crystal & symmetry & system & functional & remark & transition level above valence band (+1/0) [eV] \\
\hline
WMoTe2Se2 & P-6m2 & Re on Mo's site & ML-DD-RSH-CAM & further charges may be stable & 0.91 \\
triclinic C$_{7}$H$_{12}$N$_{2}$O$_{2}$ & P-1 & point defect Se$_\text{N}$ & ML-r2SCAN with HSE06 band edges & further charges may be stable & 2.65 \\
monoclinic Si$_{3}$O$_{3}$N$_{2}$ & Cm & point defect P$_\text{Si}$ & ML-r2SCAN with HSE06 band edges & further charges may be stable & 4.66 \\
orthorhombic GeSe$_{2}$ & Fdd2 & point defect Te$_\text{Ge}$ & ML-HSE06 & further charges may be stable & 0.84 \\
hexagonal RbPO$_{3}$NH$_{3}$ & P6$_{3}$ & point defect v$_\text{O}$ & ML-r2SCAN with HSE06 band edges & further charges may be stable & 2.43 \\
Li3NbO4 & I-43m & Cl on O's site & ML-r2SCAN with HSE06 band edges & further charges may be stable & 4.40 \\
monoclinic Sn$_{3}$Zn$_{3}$Cu$_{6}$Se$_{4}$S$_{8}$ & Cm & point defect Pt$_\text{Sn}$ & ML-r2SCAN with HSE06 band edges & further charges may be stable & 0.23 \\
monoclinic NbInCa$_{2}$O$_{6}$ & Cc & point defect v$_\text{O}$ & ML-DD-RSH-CAM & further charges may be stable & 4.42 \\
In$_2$TeSe$_2$ & R3m & Au atom occupying a Te lattice site & ML-r2SCAN+rVV10 with HSE06 band edges & further charges may be stable & 0.45 \\
rhombohedral ZnSnB$_{2}$O$_{6}$ & R-3 & point defect F$_\text{O}$ & ML-HSE06 & further charges may be stable & 4.55 \\
Bi2Te2Se & R-3m & interstitial H & ML-DD-RSH-CAM & further charges may be stable & 0.62 \\
monoclinic AlScLa$_{2}$O$_{6}$ & P2$_{1}$/c & point defect Si$_\text{Al}$ & ML-r2SCAN with HSE06 band edges & further charges may be stable & 5.22 \\